* WPdRh6 intermetallic (space group Ia-3, No. 206): ML-r²SCAN bulk modulus B 276 GPa
* As2 O8 W1 (space group C2/m, No. 12): ML-r²SCAN+U shear elastic modulus 30.9 GPa
* Mg1 O12 S3 Zr1 (space group R3c, No. 161): ML-r²SCAN E_f -2.10 eV/atom
* MoS2 monolayer channel with an a-Hf0.9Al0.1O1.95 dielectric: ML-r²SCAN with hybrid band edges (remark: a learned potential made the glass; this method failed a lab check) conduction band offset (CBO, Hf0.9Al0.1O1.95 minus MoS2) 2.35 eV
* BaCoO3 (space group C2/m), (10-1) surface: an ML model of the study of adsorption in HSE06+D4 (starting from r²SCAN's structures) ΔE_ads(HCOO) at the HSE06-D4 level -0.81 eV
* zinc indium sulfide (Zn3In2S6) (space group P-3m1, No. 164): ML-r²SCAN shear elastic modulus 19.4 GPa
* Ca2 Ga2 S7 Si1 (space group Cmm2, No. 35): ML-r²SCAN estimated electronic band gap 3.01 eV
* Sr2FeCu3Sn4 intermetallic (space group P-4m2, No. 115): ML-r²SCAN shear elastic modulus 29.4 GPa